Task: estimate the ML-r²SCAN result for GaLaSrSe (No. 216).
Answer: rms Fermi velocity 3.7 ×10⁵ m/s

Task: estimate the ML-r2SCAN+rVV10 result for a (001) slab of GaAu3BaS4 (No. 52).
Answer: estimated gap at face 1.6 eV

Q: What does ML-r²SCAN give for Eu2BrClF2 (P4mm)?
A: The highest phonon frequency is 351 cm-1.

Q: What does ML-r²SCAN give for ZnPt2Ti3 (No. 51)?
A: The mean sound speed is 2.8 km/s.